Estimates, from a fitted model

For each compound: ML-estimated band gap [eV]; ML-estimated shear modulus [GPa]; ML-estimated fusion temperature [K]
O1 S14 Sm10 | 2.6 37.6 1900
CaZn₀.₀₆Cd₁.₉₄P₂ | 1.6 37.4 1300
GeSe1.9O0.1 | 2.3 13.1 880
Cs₀.₉₂Rb₀.₀₈SmCdSe₃ | 2.5 14.3 1400
SrHf0.22Ti0.78O3 | 3.3 104 2200
As2 In1 Rb3 | 0.9 8.6 950
BiI₀.₉₃Br₀.₀₇ | 0.28 7.2 620
Cd1 Ge2 Na2 O6 | 3.9 28.6 1300